Neural-network predictions for materials that may not exist.

ML-r2SCAN+U predicts that ZnMgSnF6 in P-31c has an elastic stiffness C13 of 60 GPa.
ML-HSE06 hybrid DFT predicts that W$_2$Cd$_2$MgSr$_2$BaO$_{12}$ in P-1 has a predicted minimum direct band gap of 4.58 eV.
ML-r2SCAN meta-GGA predicts that Si$_6$AlN in R-3 has a density of electronic states at ε$_F$ of 0.0479 per eV per atom.
ML-r2SCAN meta-GGA predicts that a Ga$_2$PdHf(011) slab in Pnma has an isotropic surface stress f (tensile positive) of 1.72 N/m.